Formula, Space group, Theory, Result
BaZn2O3, No. 2, an ML model of an optimally tuned hybrid with spin-orbit coupling, predicted bandgap energy 4.26 eV
Y6Ge12Ir2PtAu9, No. 139, ML-r²SCAN, intraband plasma frequency 3.47 eV